At the ML-r²SCAN+rVV10 level, amorphous Si63B37 oxynitride with 42% N (remark: a learned potential made the glass) shows a Young's modulus of 106 GPa.